Rough figures, taken from calculations and perturbed at random

According to approximate DFT-HSE06, P_In-Mg_In in zinc-blende InP (space group F-43m, no. 216) has an association energy (positive means attraction) for Mg_In^- + P_In^2+ ⇌ (Mg_In-P_In)^+ of 0.8 eV. According to approximate DFT-HSE06, S_O-N_O in wurtzite ZnO (remark: N_O–S_O can rearrange into a lower defect) has an association energy (positive means attraction) for N_O^- + S_O^0 ⇌ (N_O-S_O)^- of -0.31 eV. At the approximate DFT-HSE06 level, V_Si-B_Ge in zinc-blende Si0.5Ge0.5 (alloy with ordered site occupancy) shows an association energy (positive means attraction) for n-type limit, EF = Ec of -0.54 eV. According to approximate DFT-HSE06, Si_Hf-Nb_Hf in baddeleyite-type HfO2 has an association energy (positive means attraction) for Nb_Hf^+ + Si_Hf^+ ⇌ (Nb_Hf-Si_Hf)^2+ of 0.67 eV.